Properties predicted by machine learning for possibly hypothetical materials (not simulated directly).

Na(110) coating on MgSiN2(100) by ML-r2SCAN+rVV10 (remark: this method failed a lab check) → interfacial work of separation 1.06 J/m²
CoAl(110) coating on α-cristobalite-type SiO2(111) by ML-r2SCAN+rVV10 (remark: this method failed a lab check) → interfacial work of separation 0.75 J/m²
Ga(010) coating on Al-terminated Ti2AlN(0001) by ML-r2SCAN+rVV10 (remark: this method failed a lab check) → interfacial work of separation 2.10 J/m²
Ce(111) coating on Al-terminated Ti2AlN(0001) by ML-r2SCAN+rVV10 (remark: this method failed a lab check) → interfacial work of separation 2.69 J/m²
Pt3Sn(111) on GeO2(101) (rutile structure) by ML-r2SCAN+rVV10 (remark: this method failed a lab check) → interfacial work of separation 1.31 J/m²
Sb(0001) coating on KCl(001) by ML-r2SCAN+rVV10 (remark: this method failed a lab check) → interfacial work of separation 0.19 J/m²
Sb(0001) coating on Li3PO4(110) by ML-r2SCAN+rVV10 (remark: this method failed a lab check) → interfacial work of separation 0.21 J/m²
Ni(111) coating on Ta2C(0001) by ML-r2SCAN+rVV10 (remark: this method failed a lab check) → interfacial work of separation 5.60 J/m²
Sb(0001) coating on MgB2(10−11) by ML-r2SCAN+rVV10 (remark: this method failed a lab check) → interfacial work of separation 0.99 J/m²
V(110) coating on MgTiO3(10−14) by ML-r2SCAN+rVV10 (remark: this method failed a lab check) → interfacial work of separation 2.42 J/m²
Sn(100) coating on α-silicon nitride-type Si3N4(10−10) by ML-r2SCAN+rVV10 (remark: this method failed a lab check) → interfacial work of separation 1.37 J/m²
Bi(0001) coating on quartz-type SiO2(0001) by ML-r2SCAN+rVV10 (remark: this method failed a lab check) → interfacial work of separation 0.19 J/m²
Ga(010) coating on Sr-terminated SrHfO3(101) by ML-r2SCAN+rVV10 (remark: this method failed a lab check) → interfacial work of separation 1.13 J/m²
Sn(100) on NaTaO3(001) (orthorhombic perovskite structure) by ML-r2SCAN+rVV10 (remark: this method failed a lab check) → interfacial work of separation 0.53 J/m²
V(110) on ZrSi2(001) (C49 structure) by ML-r2SCAN+rVV10 (remark: this method failed a lab check) → interfacial work of separation 4.29 J/m²
TiAl(101) coating on Mo5Si3(101) by ML-r2SCAN+rVV10 (remark: this method failed a lab check) → interfacial work of separation 4.01 J/m²
NiAl(110) on PbWO4(101) (scheelite structure) by ML-r2SCAN+rVV10 (remark: this method failed a lab check) → interfacial work of separation 0.58 J/m²
Tl(0001) coating on MoO2(100) by ML-r2SCAN+rVV10 (remark: this method failed a lab check) → interfacial work of separation 0.79 J/m²
Rh(111) coating on WSi2(001) by ML-r2SCAN+rVV10 (remark: this method failed a lab check) → interfacial work of separation 5.10 J/m²
Fe(110) coating on Al-terminated Ti2AlC(0001) by ML-r2SCAN+rVV10 (remark: this method failed a lab check) → interfacial work of separation 3.87 J/m²
Ce(111) coating on YTaO4(010) by ML-r2SCAN+rVV10 (remark: this method failed a lab check) → interfacial work of separation 1.35 J/m²
CuZn(110) coating on TiN(110) by ML-r2SCAN+rVV10 (remark: this method failed a lab check) → interfacial work of separation 2.65 J/m²
Ce(001) coating on WSi2(001) by ML-r2SCAN+rVV10 (remark: this method failed a lab check) → interfacial work of separation 3.46 J/m²
W(110) coating on Sc-terminated ScB2(0001) by ML-r2SCAN+rVV10 (remark: this method failed a lab check) → interfacial work of separation 4.11 J/m²
Ga(010) coating on YF3(010) by ML-r2SCAN+rVV10 (remark: this method failed a lab check) → interfacial work of separation 0.24 J/m²
Cu(001) coating on SrO(001) by ML-r2SCAN+rVV10 (remark: this method failed a lab check) → interfacial work of separation 0.91 J/m²
Mo(110) coating on zinc blende-type BN(110) by ML-r2SCAN+rVV10 (remark: this method failed a lab check) → interfacial work of separation 2.83 J/m²
CuAu(101) coating on C-terminated MoC(0001) by ML-r2SCAN+rVV10 (remark: this method failed a lab check) → interfacial work of separation 3.38 J/m²
CuAu(101) coating on Zr-terminated SrZrO3(101) by ML-r2SCAN+rVV10 (remark: this method failed a lab check) → interfacial work of separation 1.15 J/m²
Cu3Au(111) coating on WO3(001) by ML-r2SCAN+rVV10 (remark: this method failed a lab check) → interfacial work of separation 0.73 J/m²
V(110) coating on Si-terminated Mo3Si(110) by ML-r2SCAN+rVV10 (remark: this method failed a lab check) → interfacial work of separation 4.78 J/m²
Bi(0001) coating on MgSiN2(100) by ML-r2SCAN+rVV10 (remark: this method failed a lab check) → interfacial work of separation 0.62 J/m²